This document contains no calculations or measurements, only machine-learned estimates of what each named method would give. Some random noise has been added.

As for Sb occupying one Si site at the interface of Lu on Si(110) (remark: an idealized interface), the interface segregation energy with surrogate r2SCAN comes out at -1.40 eV.
When an extra Na atom between lattice sites at the plane of contact between Sr5Ge3 and Si(110) (remark: an idealized interface) is treated with surrogate r2SCAN, the segregation energy (energy change on moving the dopant from inside the semiconductor to its most stable interface site) is -1.1 eV.
Property: interstitial binding energy (relative to the existing neutral cluster and a distant neutral interstitial, positive if bound); system: Hf at an interstitial site held at a vacancy decorated with one B on adjacent substitutional sites in Si (Fd-3m); surrogate HSE06 value: 4.3 eV.
The surrogate HSE06 result for the binding energy (drop in energy from two distant neutral defects to one neutral pair) of the Nb_i defect and one Li atom in place of a host La atom in adjacent positions in the La2O3 (P-3m1) lattice is about 6.1 eV.
The segregation energy (minimum dopant energy over interface sites minus its energy within the semiconductor) obtained with surrogate r2SCAN for Ni at an interstitial site placed at the CoSi2-on-Ge(111) interface (remark: an idealized interface) is -1.4 eV.
For a complex of N on the O sublattice and the Pt-on-Sn substitution at nearest-neighbour separation in rutile SnO2, the surrogate HSE06 pairing energy (isolated neutral defects minus neutral pair, positive if bound) is 1.16 eV.
For a system consisting of Pt at an interstitial site and an extra O atom between lattice sites on neighbouring sites in SiGe (remark: all defects neutral), the surrogate HSE06 binding energy is 0.83 eV.
With the surrogate HSE06 functional, the pair binding energy (energy of the isolated neutral defects minus that of the neutral pair) for a complex of the Ta interstitial and the La_Si substitutional defect at nearest-neighbour separation in Si works out to 2.5 eV.
The value we adopt for the surrogate HSE06 defect-defect binding energy of the Cu_i defect and F at an interstitial site side by side in Si (Fd-3m) (remark: all defects neutral) is about 0.3 eV.
For the work of separation after relaxation of the Ta(110)/MoSi-ended Mo3Si(001) (A15 structure) boundary decorated with C at 1/3 monolayer coverage (remark: not checked against measurements), surrogate r2SCAN yields about 3.8 J/m².
The surrogate HSE06 functional places the binding energy (energy released when two neutral defects form a neutral pair) for substitutional Zn on the Ge site immediately neighbouring In on the Si sublattice in SiGe, ordered as zinc blende (the real alloy is random) at 0.6 eV.
Our surrogate r2SCAN estimate of the segregation energy (dopant energy at the best interface site minus that inside the semiconductor) for a substitutional In atom at the Ge(001) face beneath a layer of CuZn (remark: an idealized interface) is about -0.85 eV.
Checked the surrogate HSE06 incremental binding energy (separate cluster and interstitial minus the combined complex, all neutral) for a single Zn interstitial added to the vacancy-dopant cluster P2V in silicon and got 4.8 eV.
Note that the surrogate HSE06 pair dissociation energy (energy needed to split the neutral pair into isolated neutral defects) for the 1NN complex of a single O interstitial with an extra Cr atom between lattice sites in Si (Fd-3m) is 0.4 eV.
For the interstitial trapping energy (energy before capture minus energy after, neutral charge states throughout) for an extra Co atom between lattice sites bound to a dopant-vacancy complex of composition AlV in Si (Fd-3m), the surrogate HSE06 value is 3.3 eV.
Surrogate r2SCAN | one Pd atom in an interstitial position at the interface of Ge(001) with an overlayer of Ni2Ge (remark: an idealized interface) | interface segregation energy (referenced to the dopant inside the semiconductor, negative if the best interface site attracts it) | -1.6 eV
With surrogate r2SCAN, the solute segregation energy (energy with the dopant at its preferred interface site less that with it in the semiconductor) for a single Ti interstitial at the Si(001) face beneath a layer of ScP (remark: an idealized interface) is -0.3 eV.
The solute segregation energy (energy with the dopant at its preferred interface site less that with it in the semiconductor) obtained with surrogate r2SCAN for an interstitial Fe atom at an interface site in the CuZn/Ge(111) stack (remark: an idealized interface) is about -1.5 eV.
